Estimates, from a fitted model

Columns: ML-estimated elastic stiffness constant C11 [GPa]; ML-estimated melting point [K]; ML-estimated characteristic Debye temperature [K]
Rb3LiCr2O8 (P-3m1), 50 1025 260
Al₀.₀₈Ta₀.₉₂, 270 2546 260
P0.8Ni6.32W0.8272Nb0.0528, 310 1566 400
V0.99S0.01, 240 2185 390
Fe₄Al₈Sm, 250 1609 500
KV(HS2)2, 33 659 220
Pd₀.₉₂Rh₀.₀₈ (Fm3̄m), 250 1684 280
F₂, 6.3 78.0 160
Hf₀.₉Zr₀.₁N₁.₂ (Fm3̄m), 500 2924 480
bismuth monosulfide, 78 959 170
LuCa₂AsO₆, 250 2093 500
K₆In₀.₂Nd₀.₈Te₄Cl, 34 1150 170
Ag0.97Sn0.03 (P63/mmc), 140 1124 230
SrAg₂O₂, 100 1430 240
SnCl4, 16 290 130
Ni₀.₆Au₀.₄ (Fm3̄m), 220 1340 260
TlNiCl₃, 44 856 180
Nb₅SiB₂, 430 2766 560
EuTi0.95N0.05O3, 330 2141 530
Sr0.9La0.1 (Fm-3m), 19 984 140
Sc2Ti2Te7, 79 1387 200
Cu₂GaF₇, 80 1004 360
NbZrFe, 210 1706 320
SnRb₂I₂Cl₂, 33 697 130